Estimates for ideal, clean interfaces

| formula | functional | remark | result |
|---|---|---|---|
| Fd-3m ScNi2(100) on Im-3m Li(100) | surrogate r²SCAN+rVV10 | - | work of separation per unit area 2.18 J m-2 |
| tetragonal Sr4As2O(001)/cubic YN(100) | surrogate r²SCAN+rVV10 | - | work of separation per unit area 0.64 J m-2 |
| cubic Cs(100)/cubic Ir3Ge7(100) | surrogate r²SCAN+rVV10 | - | work of separation per unit area 1.42 J m-2 |
| cubic KI(100)/cubic SrSe(100) | surrogate r²SCAN+rVV10 | - | work of separation per unit area 0.23 J m-2 |
| cubic ThRh3(100)/hexagonal TaGe2(0001) | surrogate r²SCAN+rVV10 | - | work of separation per unit area 4.54 J m-2 |
| orthorhombic RuB2(110)/rhombohedral BiFeO3(11-20) | surrogate r²SCAN+rVV10 | this method failed a lab check: work of separation | work of separation per unit area 2.39 J m-2 |
| cubic ZnS(111)B/monoclinic PbTi3O7(001) | surrogate r²SCAN+rVV10 | - | work of separation per unit area 1.03 J m-2 |
| MgWO4(010) (wolframite structure) covered by Pb(111) | surrogate r²SCAN+rVV10 | this method failed a lab check: a work of adhesion's change between two substrates | interface separation energy 0.39 J m-2 |
| CuAu(101) on Mo2C(110) (ζ-Fe2N structure) | surrogate r²SCAN+rVV10 | this method has passed no lab check, and failed one on pairs that react | interface separation energy 3.22 J m-2 |
| rhombohedral Ba3P2O8(0001)/rhombohedral La4Ti3O12(0001) | surrogate r²SCAN+rVV10 | - | work of separation per unit area 1.39 J m-2 |
| I4/mmm Ba2ZrO4(001) on Fm-3m LiH(100) | surrogate r²SCAN+rVV10 | - | work of separation per unit area 0.66 J m-2 |
| Pm-3m HoTl(100) on P63/mmc Mg(10-11) | surrogate r²SCAN+rVV10 | - | work of separation per unit area 1.71 J m-2 |
| Fm-3m Co2FeAl(100) on Fm-3m Al(110) | surrogate r²SCAN+rVV10 | - | work of separation per unit area 4.68 J m-2 |
| orthorhombic Pd3Te2(110)/orthorhombic Ag3AsS4(010) | surrogate r²SCAN+rVV10 | this method failed a lab check: work of separation | work of separation per unit area 0.9 J m-2 |
| tetragonal YVO4(100)/rhombohedral TlBiS2(0001) | surrogate r²SCAN+rVV10 | - | work of separation per unit area 0.3 J m-2 |
| orthorhombic Y3Ge4(001)/orthorhombic ZrTe5(010) | surrogate r²SCAN+rVV10 | - | work of separation per unit area 0.94 J m-2 |